Surrogate-model predictions for possibly hypothetical materials (not calculations):

| Compound | Space group | Case | Functional | Remark | Result |
|---|---|---|---|---|---|
| SrNdMgTaO₆ | Pc, no. 7 | - | ML-r2SCAN | - | formation energy -3.39 eV per atom |
| Cs5LiAs2 | P63/mmc | - | ML-r2SCAN and r2SCAN+rVV10 | - | static dielectric constant 12.3 |
| dimolybdenum nitride (101)–nickel(001) interface | - | - | ML-r2SCAN+rVV10 | this method failed a lab check | work of separation 4.00 J/m² |
| I4̄2d copper gallium telluride (110) covered by P4̄2₁m barium trisulfide (100) | - | - | ML-r2SCAN+rVV10 | this method failed a lab check | work of separation 0.60 J/m² |
| Fm-3m CaSe(100) on Fm-3m TbN(100), fit 2 | - | - | ML-r2SCAN+rVV10 with HSE06 band edges | 4f levels left out | valence offset (film less substrate) -1.04 eV |
| LiNbTe₂ | P2₁/m, no. 11 | - | ML-r2SCAN+rVV10 | - | formation energy -0.76 eV per atom |
| BGeSe3 | P-1 | - | ML-r2SCAN+rVV10 | - | estimated band gap 1.59 eV |
| Ba₂GeO₂S₂ | P2₁/m, no. 11 | O-site vacancy (VO) | ML-r2SCAN with HSE06 band edges | further charges may be stable | transition level above valence band (+1/0) 1.25 eV |
| Tl₂BiMoO₄(PO₄) | Ibca, no. 73 | (1 0 1) facet, from the bulk band edges | ML-r2SCAN | - | ionization potential 6.24 eV |
| Sr₄Ge₈Bi₂Pt₃W₆ | P3m1, no. 156 | - | ML-r2SCAN | - | shear modulus 45.9 GPa |
| Ag3PdF8 | R-3m | - | ML-r2SCAN | - | formation energy -1.35 eV per atom |
| In₂W₃Mo₃S₆ | P6̄, no. 174 | (0001) facet | ML-r2SCAN+rVV10 | - | surface energy 0.22 J/m² |
| ML tungsten disulfide on a rhodium ditelluride electrode | - | - | ML-r2SCAN+rVV10 | - | unrelaxed work of separation 0.30 J/m² |
| HfNbSe₄ | P2/m, no. 10 | - | ML-r2SCAN+rVV10 | - | estimated band gap 0.00 eV |
| amorphous Pt59Ge22Al12Si7 oxynitride with 5% N | - | - | ML-r2SCAN+rVV10 | a learned potential made the glass | Young's modulus 75 GPa |
| I4/mmm MoSi2(101) on R-3c Al2O3(01-12) | - | - | ML-r2SCAN+rVV10 | this method failed a lab check | work of separation 1.20 J/m² |
| MgGaSe2 | Pnnm | - | ML-r2SCAN+rVV10 | - | estimated band gap 1.62 eV |
| BaMg₂P₂ | P3̄m1, no. 164 | K dopant on a Ba site (KBa) | ML-r2SCAN+rVV10 with HSE06 band edges | further charges may be stable | transition level above valence band (0/-1) 0.05 eV |
| Ca₆PdO₈ | Fm3̄m, no. 225 | - | ML-HSE06 | - | estimated band gap 3.23 eV |
| Ba₅N₃ | C2/m, no. 12 | (1 0 0) facet | ML-RPBE | - | adsorption energy of H by RPBE -0.85 eV |
| Cd₂S₇ | P2₁/c, no. 14 | C dopant on a S site (CS), growth conditions giving the lowest defect formation energy | ML-r2SCAN+rVV10 with HSE06 band edges | further charges may be stable | formation energy with Fermi level in mid gap 3.05 eV |
| I4̄2d copper indium diselenide (110) covered by Fm3̄m lithium fluoride (100) | - | - | ML-r2SCAN+rVV10 | this method failed a lab check | work of separation 0.21 J/m² |
| Zr4Pd2N | P41212 | - | ML-r2SCAN | - | formation energy -1.00 eV per atom |
| FeP4H6S4O26 | P-1 | - | ML-r2SCAN+rVV10 | - | formation energy -1.65 eV per atom |
| Gd₄Lu₈Te₁₅ | C2, no. 5 | - | ML-r2SCAN+rVV10 | - | estimated band gap 0.00 eV |
| CdTe | F-43m | Li on Cd's site | ML-HSE06 | further charges may be stable | transition level above valence band (0/-1) 0.06 eV |
| amorphous silicon aluminum zirconium oxynitride (Al/(Si+Al+Zr) = 0.21, Zr/(Si+Al+Zr) = 0.14, N/(N+O) = 0.5) | - | - | ML-r2SCAN+rVV10 | a learned potential made the glass | formation energy -2.08 eV/atom |
| largely disordered HfNi on amorphous SiO2 | - | - | ML-r2SCAN | a learned potential made the glass; this method failed a lab check | effective work function 3.64 eV |
| Ti-terminated titanium diboride (0001)–hafnium(0001) interface | - | - | ML-r2SCAN+rVV10 | this method failed a lab check | work of separation 4.42 J/m² |
| YIn₃O₆ | Pnma, no. 62 | - | ML-r2SCAN | - | hole mass 3.9 m_e |
| Ca₂Ir₄SnV₃ | P4̄m2, no. 115 | - | ML-r2SCAN | - | bulk modulus 154 GPa |
| amorphous Ge₀.₀₆Te₀.₄₈Se₀.₄₆ | - | - | ML-r2SCAN+rVV10 | a learned potential made the glass | formation energy 0.06 eV/atom |